Estimates, from a fitted model

# ML-estimated bandgap [eV]; ML-estimated melting point [K]; ML-estimated Debye characteristic temperature [kelvin]; ML-estimated enthalpy of formation from the elements [eV/atom]
In<sub>0.36</sub>Ga<sub>0.8</sub>As<sub>0.64</sub>P<sub>0.2</sub> = 1.05 1044 282 -0.34
N<sub>0.8</sub>C<sub>0.2</sub> = 4.62 325 281 0.64
KI<sub>2.76</sub>Br<sub>0.24</sub> = 1.65 574 105 -0.88
MgP<sub>2</sub> = 2.12 1277 412 -0.53
Ag<sub>2</sub>MgSiSe<sub>4</sub> = 2.50 1117 197 -0.63
Mg2SeSO7 = 6.18 1115 486 -2.07
Hg0.01Zn0.99PS3 = 3.35 993 256 -0.58
Na2Rb2Ga2Si2S9 = 3.61 1029 238 -1.21